# Learned estimates of DFT results for materials that may not exist

ML-r²SCAN run on C2GdLuMo2Ni2 (P6_3mc, No. 186) finished: colour CIELAB (L*) = 77.2
ML-r²SCAN run on CrIr5Ti6 (P2_1/m, No. 11) finished: highest plasma frequency = 3.99 eV
ML-r²SCAN+rVV10 run on Cs12Hf3Se8S4 (Cm) finished: predicted least direct gap = 2.87 eV
ML-r²SCAN shifted to the HSE06 gap run on LaSnF7 (P21/c) finished: predicted onset above band gap = 0.208 eV
ML-r²SCAN run on B2Se5Sr2 (P2_1/c, No. 14), at T = 300 K finished: lattice thermal conductivity in 100 nm grains = 0.68 W/(m K)
ML-r²SCAN run on LiO6Ta2Tl (C2/c, No. 15) finished: widest phonon gap = 25 cm-1
ML-r²SCAN run on GaLiSi (F-43m, No. 216) finished: electron density of states mass = 1.20 m_e
ML-r²SCAN run on AlCa4Sb (C2/m, No. 12) finished: states at Fermi level with spin-orbit coupling = 0.327 per eV per atom
ML-r²SCAN run on GeLa3Si3 (Imm2, No. 44) finished: net moment = 0.000 μB per atom
ML-r²SCAN shifted to the HSE06 gap run on CsNbO3 (Pnma) finished: efficiency of an ideal solar cell 0.5 μm thick by direct absorption = 0.0 %
ML-r²SCAN with HSE06 band edges run on CoInS3Zr (Cmcm, No. 63), sulfur vacancy (V_S), under the most favorable growth conditions for the defect (remark: further charges may be stable) finished: formation energy with Fermi level at valence band top (charge +2) = 0.84 eV
ML-r²SCAN shifted to the HSE06 gap run on AlCaO6SrTa (I-4, No. 82) finished: direct absorption at 589 nm = 0.0 per μm